ML estimates.

Within ML-HSE06 + spin-orbit coupling, a Ge<sub>0.875</sub>Sn<sub>0.125</sub>/In<sub>0.125</sub>Al<sub>0.875</sub>As<sub>0.75</sub>P<sub>0.25</sub> heterostructure, pseudomorphic on GaAs(001) (remark: this method failed a lab check) is found to have an electron barrier from the first layer into the second of 0.10 eV.

Within an ML model of a dielectric-dependent hybrid + spin-orbit coupling, a β-Ga<sub>2</sub>O<sub>3</sub>/β-Al<sub>1.5</sub>Ga<sub>0.5</sub>O<sub>3</sub> heterostructure, pseudomorphic on β-AlIn<sub>0.25</sub>Ga<sub>0.75</sub>O<sub>3</sub>(−201) (remark: this method failed a lab check) is found to have a hole barrier from the first layer into the second of 0.37 eV.

an InAs/InAs<sub>0.4375</sub>P<sub>0.5625</sub> heterostructure, pseudomorphic on InAs(001) was studied in ML-HSE06 + spin-orbit coupling (remark: this method failed a lab check), where its electron barrier from the first layer into the second equals 0.27 eV.

A neutral missing oxygen atom (VO) in Ba2MnWO6 (No. 14) (O-rich growth conditions) was studied in ML-r2SCAN+U, where its formation energy equals 5.77 eV.

Within ML-r2SCAN+rVV10, Al3AsS3 (Cm) is found to have a formation energy of -1.02 eV/atom.

Within ML-r2SCAN+U, a (11-20)-oriented Ba<sub>3</sub>YCoO<sub>6</sub> surface (R-3c) is found to have a surface energy of 0.91 J/m2.

Within ML-DFT (r2SCAN), CaCoNi2Ga4 (R-3m) is found to have a shear modulus of 50 GPa.

Within ML-r2SCAN+rVV10 with HSE06 band edges, monolayer MoTe2 on NbS2 (remark: this method failed a lab check) is found to have an electron barrier of 1.41 eV.

Within ML-DFT (r2SCAN), neutral Va<sub>Zn</sub> in Zn<sub>3</sub>V<sub>2</sub>O<sub>8</sub> (trizinc divanadate) (C2/c) (in the zinc-rich limit) is found to have a formation energy of 6.46 eV.

Sr<sub>2</sub>TiIrO<sub>6</sub> (P2<sub>1</sub>/c) was studied in ML-DFT (r2SCAN), where its shear modulus equals 80 GPa.

Within ML-DFT (r2SCAN), CuInSeS (Pmm2) is found to have an electronic permittivity of 9.9.

A dilute Co solute in Al (Fm-3m) was studied in ML-DFT (r2SCAN), where its heat of solution from its element equals -0.71 eV.